Calculated results with some random noise added

diamond cubic Si [Fd-3m], Ge_Si-S_Si pair by approximate HSE06 -> complex binding energy, Ge_Si(0) + S_Si(+2) → Ge_Si–S_Si(+2) 0.25 eV
monoclinic HfO2, substitutional tin on the hafnium sublattice beside indium on the hafnium site by approximate HSE06 (remark: the host may rearrange around In_Hf–Sn_Hf(+1)) -> transition level above valence band (+1/0) 0.21 eV
wurtzite GaN, B-on-Ga substitution immediately neighbouring a single Fe atom replacing Ga by approximate HSE06 -> binding energy for all-neutral constituents -0.23 eV
4H-SiC, nearest-neighbor pair of P replacing a Si atom and F substituting for C by approximate HSE06 -> reaction energy gain for F_C(+2) + P_Si(+1) → F_C–P_Si(+3) -0.46 eV
w-AlN, complex of a gallium atom occupying an aluminum site and substitutional magnesium on the aluminum sublattice by approximate HSE06 -> binding energy, neutral complex from neutral partners -0.33 eV
α-Al2O3, interstitial Cu atom paired with the C_O substitutional defect at nearest-neighbour distance by approximate HSE06 (remark: C_O–Cu_i(+5) can rearrange into a lower defect; C_O–Cu_i(+5) may not be converged; the host may rearrange around C_O–Cu_i(+5); a level of C_O–Cu_i may be missing) -> pair binding energy (C_O(+3) + Cu_i(+2) → C_O–Cu_i(+5)) -0.87 eV
monoclinic ZrO2 [P21/c], complex of a N atom occupying an O site and a Ta atom occupying a Zr site by approximate HSE06 -> association energy for N_O(-1) + Ta_Zr(0) → N_O–Ta_Zr(-1) 0.2 eV
MgO [Fm-3m], H_i defect adjacent to B at a site normally held by Mg by approximate HSE06 -> energy gain upon B_Mg(+1) + H_i(+1) → B_Mg–H_i(+2) 1.04 eV
Y2O3 [Ia-3], interstitial Ag diffusion, bixbyite, charge +1 by approximate r2SCAN -> energy barrier for diffusion (excluding formation) (in all three dimensions) 0.46 eV
zinc-blende AlAs, P_int(+1) by approximate HSE06 -> migration energy (in all three dimensions) 0.83 eV